Mg1 O7 S2 (P-1)
functional: ML-r2SCAN
static dielectric constant κ: 4.4

Be1 O1 (I-43d)
functional: ML-HSEsol
static dielectric constant κ: 6.5

As2 Cu1 S6 Sc1 (Fdd2)
functional: ML-r2SCAN
static dielectric constant κ: 10

Gd11 La5 O24 (C2)
functional: ML-r²SCAN and HSE06
static dielectric constant κ: 15

Cs2K4Sc3F15 (R-3c)
functional: ML-r2SCAN
static dielectric constant κ: 8

Hg1 K4 P2 (R-3m)
functional: ML-r²SCAN and r²SCAN+rVV10
static dielectric constant κ: 7

Dy2 Hf1 O5 (Pnma)
functional: ML-r2SCAN
static dielectric constant κ: 15

As1 Bi1 Ca3 F1 H7 (P-1)
functional: ML-r²SCAN and r²SCAN+rVV10
static dielectric constant κ: 12